ML-r²SCAN and HSE06 predicts that GaPtSbO6 (space group P42nm) has an IR intensity summed over all modes of 6420 km/mol. ML-r²SCAN gives Zr2Ni2GaP (space group I-42d) an IR intensity summed over all modes of 2469 km/mol. ML-r²SCAN gives Ba3Sc2MoO9 (space group Immm) an IR intensity summed over all modes of 21013 km/mol. ML-r²SCAN gives TlHTaO3 (space group P21/c) an IR intensity summed over all modes of 9813 km/mol. ML-r²SCAN+rVV10 and r²SCAN gives Na8SnP4 (space group Fd-3m) an IR intensity summed over all modes of 3361 km/mol. ML-r²SCAN gives MgScAlHfO6 (space group R3) an IR intensity summed over all modes of 9038 km/mol. ML-r²SCAN+rVV10 and HSE06 predicts that BaAcGe3N3Cl8 (space group C2/c) has an IR intensity summed over all modes of 4765 km/mol. ML-r²SCAN gives LaGeSbO6 (space group P312) an IR intensity summed over all modes of 6877 km/mol. ML-r²SCAN predicts that CsHoW2O8 (space group C2/c) has an IR intensity summed over all modes of 11028 km/mol. ML-r²SCAN predicts that Mg2Sn3O8 (space group C2/m) has an IR intensity summed over all modes of 7866 km/mol. ML-r²SCAN predicts that ErGe2TeIrS (space group P21/c) has an IR intensity summed over all modes of 1912 km/mol. ML-r²SCAN and PBEsol+U predicts that Ba4GeSe2 (space group I-42d) has an IR intensity summed over all modes of 1759 km/mol.